Estimates, from a fitted model

For each compound: ML-estimated forbidden gap [electron volts]; ML-estimated modulus of compression [GPa]
PdSeO: 1.08, 56
FeGe₀.₀₅Si₀.₉₅: 0.13, 179
Rb₂SeBr₆: 2.05, 16.1
PdCsCl₃ (P2₁/m, monoclinic): 2.37, 13.2
RbNb3(BiO3)4: 3.02, 78
MnSr₂Ge₂Se₆O: 2.41, 40.8
BiSb5S13: 1.47, 28.3
KIn0.9Ga0.1S2: 3.07, 26.9
Sm₂MnNiSe₀.₂O₅.₈: 1.60, 166
Bi2Ti0.1Zr1.9O7: 3.29, 112
Fe0.17Zr0.92Hf0.08Se2 (P-3m1): 0.42, 47.8
ZnCd7S7.95O0.05: 2.52, 62
Ag2WSe4: 1.64, 17.0
KAlTe2O6: 4.29, 43.1
Gd1.1Sc0.9Se3 (Cmcm): 1.18, 68
LaSrSb₂S₆: 1.62, 41.4
MgGeP₂: 2.08, 71
Mg₄RbAs₃: 1.46, 32.0
LaBe₀.₁₅Cd₂.₈₅P₃: 0.80, 62
LaZn₀.₂₄Cd₂.₇₆P₃: 0.80, 62
Cu₀.₂Bi₂Te₂Se₀.₁₈C₀.₈₂: 0.38, 35.4
Ca₅SeO₄: 4.87, 89
Ag₃SBr₀.₅₅I₀.₄₅: 1.03, 44.2
Pb₀.₉₆Sn₀.₀₄Te: 0.26, 41.2
Rb2NaScI6 (Fm-3m): 2.83, 13.5
TaMgO₃: 1.40, 174
HoK₆B₃O₉: 5.02, 47.9
KCaF3: 10.86, 50
Sr₃Ni₀.₉₉Zn₀.₀₁IrO₆: 0.67, 126
Cu1.72Zn1.1Hg0.06Sn0.99Se4: 0.95, 60
Ag₁₅Yb₆Rb₅Te₁₉: 0.87, 30.6
AlCuF₄: 4.75, 72